Rough figures, taken from calculations and perturbed at random

With approximate HSE06, we obtain for the O–F complex (O_i–F_O) in cubic yttrium oxide (space group Ia-3) (remark: the host may rearrange around F_O–O_i(+1); F_O–O_i(-1) has rearranged away from the named sites) a charge-state transition level (+/−) referenced to the VBM of 1.43 eV.
Calculations on S on O's site next to Si on Hf's site in monoclinic HfO2 (space group P21/c) with approximate HSE06 (remark: the host may rearrange around S_O–Si_Hf(+8); S_O–Si_Hf(+8) may not be converged; S_O–Si_Hf(+4) has rearranged away from the named sites; a level of S_O–Si_Hf may be missing) yield a charge-state transition level (8+/4+) referenced to the VBM of 0.36 eV.
Calculations on the Zn–Zn complex (Zn_Ga–Zn_Ga) in IGZO (space group P2/m) (atomically ordered alloy) with approximate HSE06 yield a charge-state transition level (−/2−) referenced to the VBM of 0.94 eV.
Calculations on the vacancy–Sc complex (V_Ga–Sc_Ga) in wurtzite gallium nitride (space group P6_3mc) with approximate HSE06 (remark: Sc_Ga–v_Ga can rearrange into a lower defect) yield a charge-state transition level (−/2−) referenced to the VBM of 1.63 eV.
Calculations on the H–vacancy complex (H_i–V_Al) in α-alumina with approximate HSE06 (remark: the host may rearrange around v_Al–H_i(+1)) yield a charge-state transition level (+/0) referenced to the VBM of 1.52 eV.
Calculations on the N–C complex (N_i–C_Si) in 4H-silicon carbide with approximate HSE06 (remark: C_Si–N_i(0) can rearrange into a lower defect; C_Si–N_i(-1) can rearrange into a lower defect; C_Si–N_i can rearrange into a lower defect) yield a charge-state transition level (0/−) referenced to the VBM of 2.2 eV.
With approximate HSE06, we obtain for the Ni–Al complex (Ni_i–Al_Si) in c-silicon (remark: at or just beyond a band edge in HSE06) a charge-state transition level (+/0) referenced to the VBM of -0.5 eV.
With approximate HSE06, we obtain for Hf on Zr's site next to a vacancy of O in monoclinic ZrO2 (space group P21/c) a charge-state transition level (0/−) referenced to the VBM of 4.84 eV.